Machine-learning estimates, not calculations

Compound, Space group, Case, Functional, Result
ZrO2, -, "N substituting O and migrating via a O vacancy in the +1 charge state, tetragonal", ML-estimated HSE06, kinetic barrier to long-range diffusion 1.15 eV
rutile GeO2, -, +1 state of the B interstitial, surrogate r2SCAN, kinetic barrier to long-range diffusion 1.32 eV
3C-SiC, -, Cl atom at an interstitial site in charge state +3, ML-predicted HSE06, migration barrier 2.66 eV
Ge, -, "interstitial Re [+3], diamond-cubic", surrogate r2SCAN, diffusion barrier 1.28 eV
AlAs, F-43m, "Zn interstitial with charge 0, zinc-blende", surrogate HSE06, kinetic barrier to long-range diffusion 0.88 eV
BAs, -, "interstitially diffusing Ta, q = 0, zinc-blende", ML-predicted r2SCAN, migration barrier 2.54 eV
"crystalline InGaZnO4, with Ga and Zn ordered in rows", -, -1 state of mobile interstitial H, ML-predicted HSE06, activation energy for migration 1.01 eV
Al2O3, -, "vacancy-mediated Br_O (V_O partner) with charge +3, corundum", ML-predicted r2SCAN, migration barrier 2.36 eV
AlN, P63mc, "Mn migration by the interstitial mechanism, wurtzite, charge 0", surrogate HSE06, migration barrier 1.16 eV
Y3Al5O12, Ia-3d, "Hf migration by the interstitial mechanism, garnet, charge +2", surrogate r2SCAN, kinetic barrier to long-range diffusion 1.21 eV
ZnO, P63mc, "Zr_int in charge state +2, wurtzite", estimated r2SCAN, long-range migration barrier 1.14 eV
Cu2O, Pn-3m, "Au atom at an interstitial site with charge -1, cuprite", ML-estimated r2SCAN, energy barrier for diffusion (excluding formation) 0.46 eV
Si, Fd-3m, "Cu_Si with a neighbouring V_Si carrying total charge -1, diamond-cubic", ML-estimated r2SCAN, diffusion barrier 1.25 eV
zinc-blende GaSb, -, 0 state of Ge on the Ga site paired with a Ga vacancy, ML-estimated r2SCAN, migration barrier 1.69 eV
LaAlO3, -, "Mn atom at an interstitial site, q = +2, rhombohedral", estimated HSE06, migration barrier 1.55 eV
bulk hexagonal BN, -, interstitial La atoms in charge state +3, estimated r2SCAN, migration barrier 0.92 eV